# Estimates from a network trained on simulations for known or invented materials (not simulated directly)

Q: What does ML-DFT (r2SCAN) give for monoclinic Sr₄PdAu₂ (space group #12)?
A: The minimum unscreened plasma energy over polarizations is 2.51 eV.